Properties predicted by machine learning for real and hypothetical materials (not first-principles results).

crystal & method & conduction offset (film less substrate) [eV] \\
\hline
CsBr(110) on top of K$_{2}$PtS$_{2}$(011) & ML-r2SCAN+rVV10 with HSE06 band edges & 0.79 \\